A fitted model's guesses for possibly hypothetical materials (not first-principles results).

When Sr3CaLa8Ga2Ir4 (space group P4mm) is calculated with ML-r2SCAN, the universal anisotropy index is 0.40.
We ran ML-r2SCAN+rVV10 on CrMo2Te2Se4 (space group Pc) and found that its universal anisotropy index is 4.2.
When Sr10Zr5Fe5Au4 (space group P6mm) is calculated with ML-r2SCAN+rVV10, the universal anisotropy index is 0.192.
When Y3Ir (space group Immm) is calculated with ML-r2SCAN, the universal anisotropy index is 0.38.